Calculated results with some random noise added

approximate HSE06 predicts that the N_O-Cu_i complex in monoclinic HfO2 (remark: the host may rearrange around N_O–Cu_i(+6); N_O–Cu_i(+6) may not be converged) has a defect-pair binding energy for N_O(+4) + Cu_i(+2) → N_O–Cu_i(+6) of -1.57 eV.